# Estimates from a network trained on simulations for possibly hypothetical materials

[ML-r2SCAN+U] tetragonal Mg3 Mn2 O6 [I4/mmm, no. 139], temp. 300 K: isotopically pure lattice thermal conductivity = 10.5 W/(m K)
[ML-r2SCAN+rVV10] triclinic manganese tetraphosphide (MnP4) [P-1, no. 2], temp. 300 K: isotopically pure lattice thermal conductivity = 57 W/(m K)
[ML-r2SCAN] rhombohedral Ga1 O4 Sc2 [R3m, no. 160], temp. 300 K: isotopically pure lattice thermal conductivity = 9.0 W/(m K)
[ML-r2SCAN+rVV10] rhombohedral Ag1 Ho1 S1 Sb2 Te4 [R-3, no. 148], temp. 300 K: isotopically pure lattice thermal conductivity = 0.62 W/(m K)